{"formula": "ScTi4O7", "sg": "Pm", "xc": "ML-r2SCAN+U", "mean sound velocity vm [km s⁻¹]": 4.92}
{"formula": "SrMg5Pd2", "sg": "Immm", "xc": "ML-r²SCAN", "mean sound velocity vm [km s⁻¹]": 2.56}
{"formula": "Ba7ZrSi6O21", "sg": "R-3", "xc": "ML-r²SCAN", "mean sound velocity vm [km s⁻¹]": 3.15}
{"formula": "Zr5N4B", "sg": "R-3m", "xc": "ML-r²SCAN", "mean sound velocity vm [km s⁻¹]": 5.15}
{"formula": "CuCaZn2Se4", "sg": "I-42m", "xc": "ML-r²SCAN", "mean sound velocity vm [km s⁻¹]": 1.92}
{"formula": "Zn6VNi", "sg": "Pm-3", "xc": "ML-r²SCAN", "mean sound velocity vm [km s⁻¹]": 3.02}
{"formula": "Al6MnRu", "sg": "I4/mmm", "xc": "ML-r²SCAN", "mean sound velocity vm [km s⁻¹]": 4.54}
{"formula": "Ni3Bi3Ir6Au2", "sg": "I-4m2", "xc": "ML-r²SCAN", "mean sound velocity vm [km s⁻¹]": 1.90}
{"formula": "TiIrPd", "sg": "I4/mmm", "xc": "ML-r²SCAN", "mean sound velocity vm [km s⁻¹]": 2.91}
{"formula": "Y7La10", "sg": "R-3m", "xc": "ML-r²SCAN", "mean sound velocity vm [km s⁻¹]": 2.04}
{"formula": "La6Y4Al3Co8C2", "sg": "P2_1/m", "xc": "ML-r²SCAN", "mean sound velocity vm [km s⁻¹]": 2.33}
{"formula": "Nb4Sb2GeP", "sg": "P-3m1", "xc": "ML-r²SCAN", "mean sound velocity vm [km s⁻¹]": 3.42}
{"formula": "Sc3O4N", "sg": "Cmcm", "xc": "ML-r2SCAN+U", "mean sound velocity vm [km s⁻¹]": 5.03}
{"formula": "ZrRhNbIn", "sg": "I-4m2", "xc": "ML-r²SCAN", "mean sound velocity vm [km s⁻¹]": 2.83}
{"formula": "TiMn6V2O3", "sg": "P63/mmc", "xc": "ML-r²SCAN", "mean sound velocity vm [km s⁻¹]": 3.96}
{"formula": "Sb2Mg3Ga3", "sg": "Pm", "xc": "ML-r²SCAN", "mean sound velocity vm [km s⁻¹]": 2.23}
{"formula": "MgMnGa", "sg": "Imma", "xc": "ML-r²SCAN", "mean sound velocity vm [km s⁻¹]": 3.62}
{"formula": "La5P4Te", "sg": "P-4m2", "xc": "ML-r2SCAN+rVV10", "mean sound velocity vm [km s⁻¹]": 3.09}
{"formula": "Sc3ZnB9Ru5W7", "sg": "P4/mmm", "xc": "ML-r²SCAN", "mean sound velocity vm [km s⁻¹]": 3.91}
{"formula": "Bi2OF4", "sg": "P-1", "xc": "ML-r2SCAN+rVV10", "mean sound velocity vm [km s⁻¹]": 2.16}
{"formula": "BeInAlSe4", "sg": "I-4", "xc": "ML-r2SCAN+rVV10", "mean sound velocity vm [km s⁻¹]": 2.66}
{"formula": "Mn2Mg3Si4", "sg": "C2/m", "xc": "ML-r²SCAN", "mean sound velocity vm [km s⁻¹]": 4.20}
{"formula": "BaPdSi", "sg": "P2_13", "xc": "ML-r²SCAN", "mean sound velocity vm [km s⁻¹]": 2.33}
{"formula": "FeIr2B4", "sg": "Fd-3m", "xc": "ML-r²SCAN", "mean sound velocity vm [km s⁻¹]": 3.35}